Properties predicted by machine learning for materials that may not exist:

Task: estimate the ML-r2SCAN+rVV10 result for a film of Ta(110) on Sr-terminated SrVO3(001) (cubic perovskite structure).
Answer: interfacial separation 2.33 Å

Task: estimate the ML-r2SCAN+U result for the cerium vanadium fluoride CeVF6 (R-3, #148) (at a temperature of 300 K).
Answer: lattice thermal conductivity of a polycrystal with 100 nm grains 2.18 W/(m K)